Estimated by a model fitted to DFT

Task: estimate the ML-estimated HSE result for a fluorine–vacancy defect pair (F_{As}–V_{B}) in cubic BAs (F-43m) (remark: shallow levels aren't counted).
Answer: (-2/-1) level relative to the valence band maximum 1.65 eV

Q: What does estimated HSE give for Be on Ge's site next to a vacancy of Ge in zinc-blende SiGe (F-43m) (an ordered alloy) (remark: shallow levels aren't counted)?
A: The acceptor ionization energy (-1/0) is 0.13 eV.

Q: What does estimated HSE give for a silver–carbon defect pair (Ag_{Zr}–C_{O}) in monoclinic ordered Hf₀.₅Zr₀.₅O₂ (Pc) (long-range-ordered alloy) (remark: shallow levels aren't counted)?
A: The (-5/-3) level relative to the valence band maximum is 3.91 eV.

Q: What does ML-estimated HSE give for a lithium–carbon defect pair (Li_{Y}–Cᵢ) in cubic Y₂O₃ (remark: shallow levels aren't counted)?
A: The (0/+2) level relative to the valence band maximum is 3.06 eV.